Co1 Ga1 Nb1 Rh1 (F4̄3m) by ML-r2SCAN => shear elastic modulus 76 GPa
O12 Pu6 Sr1 (R3̄) by ML-r2SCAN => shear elastic modulus 61 GPa